Estimates, from a fitted model

Table. ML-estimated fundamental band gap [eV].
Na3.96K0.04CdP2, 1.53
Co0.05Ni0.95I2, 2.23
Sr2Mg(BO2)6, 7.32
ZnHgCl4, 4.27
Pb3Ga4S10, 2.31
GaAs0.85Sb0.15O4, 4.77
Al0.47In0.53P, 2.30
EuY2O3.99S0.01, 2.74
AlK3Sb2, 1.21
K2TiCu1.8Ag0.2S4, 2.10
MnZnGeSe4, 2.10
SnNaAsSe4, 1.69
TlLaTe2, 1.26
CuGa0.96In0.04Se2, 1.63
Nd3SiS6Cl0.99F0.01, 2.87
Si0.97Sn0.03, 1.01
Y4InSbS9 (P41212), 1.94
HfK5P3, 1.40
Na0.1Li0.9BrO3, 5.71
As2S0.3Se2.7, 1.84
NF5, 7.14
Sc3O4, 5.12
BiZnAlSe4, 1.56
GdCsSe2, 3.07